Estimates, from a fitted model

# ML-estimated Debye temperature Θ_D [K]
Rb2O0.9S0.1, 173
YbCo, 200
CeGaAu, 204
Ba2B5BrO9, 379
GdNiPO, 313
BeSnAsSb, 301
Na2Nb3H27C8, 349
LaGd3S6, 284